monoclinic Rb2AgYI6 (space group P2_1/c) | ML-r2SCAN+rVV10 shifted to the HSE06 gap | ideal solar cell efficiency for a 0.5 μm thick absorber with direct absorption only: 0.2 %
orthorhombic Sr6Ir(CN2)2N3 (space group P2_12_12) | ML-r2SCAN shifted to the HSE06 gap | ideal solar cell efficiency for a 0.5 μm thick absorber with direct absorption only: 23.6 %
Sb2TeS2 (space group Pnma) | ML-r2SCAN shifted to the HSE06 gap | ideal solar cell efficiency for a 0.5 μm thick absorber with direct absorption only: 18.6 %
rhombohedral Cu6PS5Br (space group R3c) | ML-r2SCAN shifted to the HSE06 gap | ideal solar cell efficiency for a 0.5 μm thick absorber with direct absorption only: 9.7 %